ML estimates (not first-principles results)

Task: estimate the ML-r2SCAN meta-GGA result for Nb₂Rh₂InBi (space group I4̄2d).
Answer: bulk modulus 157 GPa

Task: estimate the ML model of a dielectric-dependent hybrid + spin-orbit coupling result for the β-Al₁.₂₅In₀.₅Ga₀.₂₅O₃/β-Al₁.₅In₀.₂₅Ga₀.₂₅O₃ interface on β-Al₀.₇₅Ga₁.₂₅O₃(010) (remark: this method failed a lab check).
Answer: hole barrier from the first layer into the second 0.1 eV

Q: What does ML-r2SCAN+rVV10 give for CaGa₃Si₂Ge₂SbAs₄ (space group Pmmn)?
A: The mean electron effective mass is 0.20 m_e.

Task: estimate the ML model of a dielectric-dependent hybrid + spin-orbit coupling result for the LaAl₀.₇₅Sc₀.₂₅O₃/PbZr₀.₂₅Ge₀.₇₅O₃ interface on LaScO₃(001) (remark: this method failed a lab check).
Answer: electron barrier from the first layer into the second -2.0 eV

Task: estimate the ML-r2SCAN with HSE06 band edges result for the ZrSi₂/Ge(111) interface (remark: this method failed a lab check).
Answer: electron barrier 0.5 eV

Q: What does ML-r2SCAN meta-GGA give for the (011̄1) facet of Ca₂Co₁₅Zn₂ (space group R3̄m)?
A: The surface energy is 1.8 J/m2.

Task: estimate the ML-r2SCAN+rVV10 with HSE06 band edges result for Sc on Se's site in Li2Sc2ZrSe6 (space group C2/m) (in the growth that favours it most) (remark: further charges may be stable).
Answer: formation energy with Fermi level in mid gap 1.8 eV

Q: What does ML-r2SCAN meta-GGA give for ThIr₂As₂ (space group P4/nmm)?
A: The plasma frequency is 3.2 eV.